Task: estimate the ML-r2SCAN+rVV10 result for W(110) on SnO(001) (litharge structure) (remark: this method failed a lab check).
Answer: separation work 1.85 J m-2

Q: What does ML-r2SCAN with HSE06 band edges give for an ErS contact on Ge(110) (remark: this method failed a lab check; 4f levels left out)?
A: The electron injection barrier is 0.77 eV.